# Surrogate-model predictions for possibly hypothetical materials (not first-principles results)

Calculations on In(101) deposited on YTaO4(010) (M′-fergusonite structure) with ML-r²SCAN+rVV10 yield an interfacial distance of 2.70 angstrom.